Machine-learning estimates, not calculations

According to surrogate r2SCAN+rVV10, NbTe2(10-1) [C2/m] deposited on La2O2Se(0001) [P-3m1] (remark: this method failed a lab check: work of separation) has a work of separation of 0.35 J/m².

At the surrogate r2SCAN+rVV10 level, Ba3MgNb2O9(0001) [P-3m1] deposited on Nb2O5(100) [C2/c] shows a work of separation of 1.28 J/m².

At the surrogate r2SCAN+rVV10 level, TaN(100) [Fm-3m] deposited on GdSb(100) [Fm-3m] shows a work of separation of 1.96 J/m².

At the surrogate r2SCAN+rVV10 level, Co3O4(100) [Fd-3m] deposited on PbTiO3(100) [P4mm] shows a work of separation of 2.38 J/m².

According to surrogate r2SCAN+rVV10, ScNi2(100) [Fd-3m] deposited on YZn(100) [Pm-3m] has a work of separation of 3.6 J/m².

At the surrogate r2SCAN+rVV10 level, Mo(100) [Im-3m] deposited on Ge2Sb2Te5(0001) [P-3m1] (remark: this method failed a lab check: work of separation) shows a work of separation of 2.69 J/m².

At the surrogate r2SCAN+rVV10 level, Mo3Ge(100) [Pm-3n] deposited on Ba2HfS4(001) [I4/mmm] (remark: this method failed a lab check: work of separation) shows a work of separation of 1.62 J/m².

At the surrogate r2SCAN+rVV10 level, P-6m2 MoP(0001) on Cmcm YSi(111) shows a work of separation of 3.72 J/m².